Estimates for ideal, clean interfaces

Pm-3n Nb3Au(100) on I4/mcm Zr2Si(101) was studied in estimated r²SCAN+rVV10, where its work of separation equals 3.87 J/m².
Ba3SnO(111)/SnS2(0001) was studied in estimated r²SCAN+rVV10 (remark: this method failed a lab check: work of separation), where its work of separation equals 1.45 J/m².
Within estimated r²SCAN+rVV10, hexagonal Si3N4(10-10)/Ca3WO6(10-1) is found to have a work of separation of 2.57 J/m².
Within estimated r²SCAN+rVV10, Sc(0001) on TaSi2(11−21) (C40 structure) (remark: this method has passed no lab check, and failed one on pairs that react) is found to have a work of separation of 3.93 J/m².
Cu3Al(001)/ZrTe(11-20) was studied in estimated r²SCAN+rVV10, where its work of separation equals 1.8 J/m².
P63/mmc YSF(0001) on R-3m Bi2Se3(0001) was studied in estimated r²SCAN+rVV10, where its work of separation equals 0.3 J/m².
Within estimated r²SCAN+rVV10, P-62m Pd2Si(0001) on Imma Ca3GeO(110) (remark: this method failed a lab check: work of separation) is found to have a work of separation of 2.2 J/m².
Within estimated r²SCAN+rVV10, Na(110) on TiO2(001) (anatase structure) (remark: this method failed a lab check: a work of adhesion's change between two substrates) is found to have a work of separation of 1.35 J/m².